Estimates from a network trained on simulations for real and hypothetical materials (not simulated directly).

With ML-r2SCAN meta-GGA, we obtain for monoclinic ZnIn2SiHgAs6 (P2, No. 3) a vib. free energy (298 K) of -34 meV per atom.
Calculations on monoclinic SnSeO4 (C2, No. 5) with ML-r²SCAN+rVV10 yield a vib. free energy (298 K) of 34 meV per atom.
With ML-r2SCAN meta-GGA, we obtain for orthorhombic chromium diarsenide (CrAs2) (Pnnm, No. 58) a vib. free energy (298 K) of -7 meV per atom.
With ML-r²SCAN+U, we obtain for orthorhombic Ba4FeTi2O10 (Cmce, No. 64) a vib. free energy (298 K) of 23 meV per atom.
With ML-r²SCAN+rVV10, we obtain for CuSrSe2 (P-4m2) a vib. free energy (298 K) of -47 meV per atom.
With ML-r²SCAN+rVV10, we obtain for tetragonal ordered Hg0.5Zn0.5Te (P-4m2, No. 115) a vib. free energy (298 K) of -68 meV per atom.
Calculations on tetragonal Ag6SiO4(WO4) (I41/amd, No. 141) with ML-r2SCAN meta-GGA yield a vib. free energy (298 K) of 7 meV per atom.
Calculations on monoclinic LiSiBO4 (Pc, No. 7) with ML-r2SCAN meta-GGA yield a vib. free energy (298 K) of 97 meV per atom.
With ML-r²SCAN+rVV10, we obtain for orthorhombic ordered Mg0.5Cd0.5Po (Pmn21, No. 31) a vib. free energy (298 K) of -69 meV per atom.
Calculations on monoclinic Ca3HfTh2N6 (C2/m, No. 12) with ML-r2SCAN meta-GGA yield a vib. free energy (298 K) of 18 meV per atom.
With ML-r²SCAN+rVV10, we obtain for C3H10Cd2N2Se2 (Cmc21) a vib. free energy (298 K) of 172 meV per atom.
With ML-r2SCAN meta-GGA, we obtain for triclinic Al2Sn4O11 (P-1, No. 2) a vib. free energy (298 K) of 56 meV per atom.
Calculations on NaLi(CO2)2 (Fdd2) with ML-r2SCAN meta-GGA yield a vib. free energy (298 K) of 79 meV per atom.
Calculations on orthorhombic MgYLiTe3 (Cmcm, No. 63) with ML-r²SCAN+rVV10 yield a vib. free energy (298 K) of -40 meV per atom.
Calculations on BaCaAlF7 (P2/c) with ML-r²SCAN+rVV10 yield a vib. free energy (298 K) of 20 meV per atom.
Calculations on orthorhombic CaMg2CrSb4 (Pmn21, No. 31) with ML-r2SCAN meta-GGA yield a vib. free energy (298 K) of -40 meV per atom.